1. Sr2CoH6 in Fm-3m: ML-DFT (r2SCAN) optical birefringence 0.013
2. FrInW2O8 in P-3m1: ML-DFT (r2SCAN) optical birefringence 0.034